Ag(001) on top of YTaO4(−111) | ML-r2SCAN+rVV10 with HSE06 band edges | φBn 1.55 eV
Li2CdSnS4 (I-4, no. 82) | ML-r²SCAN | estimated energy gap 2.59 eV